Estimates for ideal, clean interfaces

Formula	Theory	Remark	Result
V-terminated V3Si(001)/Nb(110) interface	ML-r2SCAN+rVV10	this method has passed no lab check, and failed one on pairs that react	ideal work of separation (W_sep) 4.23 J/m²
cubic ThRh3(110) with an orthorhombic BaAg2(011) overlayer	ML-r2SCAN+rVV10	-	separation work 2.41 J/m²
cubic Co2MnGe(100) with a hexagonal NbAu2(11-20) overlayer	ML-r2SCAN+rVV10	-	separation work 4.08 J/m²
tetragonal ZnSb2O6(101) with an orthorhombic YSi(111) overlayer	ML-r2SCAN+rVV10	this method failed a lab check: work of separation	separation work 3.12 J/m²
tetragonal Cu2ZnGeSe4(001) with a cubic Cu3NbSe4(100) overlayer	ML-r2SCAN+rVV10	-	separation work 0.96 J/m²
orthorhombic SrZrO3(010) with a cubic ScSb(100) overlayer	ML-r2SCAN+rVV10	this method failed a lab check: work of separation	separation work 1.34 J/m²
tetragonal Cu2HgSiTe4(001) with an orthorhombic CuTe(001) overlayer	ML-r2SCAN+rVV10	this method failed a lab check: work of separation	separation work 0.3 J/m²
cubic Li3NbO4(110) with a tetragonal Cu2CdSiTe4(110) overlayer	ML-r2SCAN+rVV10	-	separation work 0.85 J/m²
cubic LiF(100) with a cubic Bi12GeO20(110) overlayer	ML-r2SCAN+rVV10	-	separation work 0.33 J/m²
trigonal MgBe2N2(10-11) with a trigonal Co2AlSi2(01-11) overlayer	ML-r2SCAN+rVV10	this method failed a lab check: work of separation	separation work 0.87 J/m²
Fm-3m HgPo(100) on I-42m Cu2ZnSiTe4(001)	ML-r2SCAN+rVV10	this method failed a lab check: work of separation	separation work 0.61 J/m²
cubic GaSb(110) with an orthorhombic Ti3B4(001) overlayer	ML-r2SCAN+rVV10	this method failed a lab check: work of separation	separation work 2.15 J/m²